Q: What does ML-r²SCAN give for S5Sc3Tl(100) surface (P21/m, monoclinic)?
A: The ionization energy is 5.55 eV.

Q: What does ML-r²SCAN+rVV10 give for B3CsSe5(011) surface (P212121, orthorhombic)?
A: The ionization energy is 4.74 eV.

Task: estimate the ML-r²SCAN result for GeLaMg2N(100) surface (Pnma, orthorhombic).
Answer: ionization energy 2.52 eV

Task: estimate the ML-r²SCAN result for CaLi4N6Sn2Sr2(112) surface (C2/m, monoclinic).
Answer: ionization energy 3.39 eV

Task: estimate the ML-r²SCAN result for CuK3O8Ru2(010) surface (C2/c, monoclinic).
Answer: ionization energy 4.39 eV

Task: estimate the ML-r²SCAN result for Hf2LuN5Zr(31-3) surface (Cm, monoclinic).
Answer: ionization energy 4.21 eV

Q: What does ML-r²SCAN give for BC2F8K(101) surface (P21/m, monoclinic)?
A: The ionization energy is 8.34 eV.

Task: estimate the ML-r²SCAN result for strontium lutetium oxide(100) surface (Pnma, orthorhombic).
Answer: ionization energy 3.40 eV

Task: estimate the ML-r²SCAN+rVV10 result for N7P3Sb2(110) surface (P-421m, tetragonal).
Answer: ionization energy 5.66 eV

Q: What does ML-r²SCAN give for the (20-1) surface of GeS2 (C2/m)?
A: The ionization energy is 6.51 eV.

Task: estimate the ML-r²SCAN result for O4PdZr(10-1) surface (P2/c, monoclinic).
Answer: ionization energy 6.40 eV

Q: What does ML-r²SCAN give for potassium lutetium double tungstate(001) surface (Pbcn, orthorhombic)?
A: The ionization energy is 7.30 eV.

Q: What does ML-r²SCAN give for CsGaSe2(110) surface (C2/c, monoclinic)?
A: The ionization energy is 4.36 eV.

Q: What does ML-r²SCAN give for O8P2PbSn(102) surface (P21/c, monoclinic)?
A: The ionization energy is 7.39 eV.

Task: estimate the ML-r²SCAN result for Cu2Na4NbS8V(110) surface (P-4m2, tetragonal).
Answer: ionization energy 4.19 eV

Q: What does ML-r²SCAN+rVV10 give for the (102) surface of Zn3HgO4 (I-42m)?
A: The ionization energy is 6.00 eV.

Q: What does ML-r²SCAN give for AlCaO6VZn(100) surface (Pnma, orthorhombic)?
A: The ionization energy is 6.59 eV.

Q: What does ML-r²SCAN+rVV10 give for BaBiHgRb(110) surface (F-43m, cubic)?
A: The ionization energy is 3.15 eV.

Task: estimate the ML-r²SCAN result for Be2F6NaTl(11-1) surface (C2/c, monoclinic).
Answer: ionization energy 7.29 eV

Task: estimate the ML-r²SCAN result for the (010) surface of Hg(SH)2 (Fdd2).
Answer: ionization energy 6.24 eV

Q: What does ML-r²SCAN give for LaO2SeY(130) surface (Cmcm, orthorhombic)?
A: The ionization energy is 4.32 eV.

Q: What does ML-r²SCAN+rVV10 give for the (110) surface of LiSrAl3N4 (P-1)?
A: The ionization energy is 3.17 eV.

Task: estimate the ML-r²SCAN+rVV10 result for AcScSe3(100) surface (Pnma, orthorhombic).
Answer: ionization energy 5.84 eV

Q: What does ML-r²SCAN give for B2Cs2O7U(110) surface (C2/c, monoclinic)?
A: The ionization energy is 5.06 eV.